Calculated results with some random noise added

With approximate HSE06, we obtain for Ba at a site normally held by Hf as a nearest neighbour of the W-on-Hf substitution in monoclinic HfO2 a binding energy (Fermi level at mid-gap) of 1.21 eV.
With approximate HSE06, we obtain for Mg on Al's site next to Ti on Al's site in α-Al2O3 a binding energy of the pair in charge state 0 of 0.81 eV.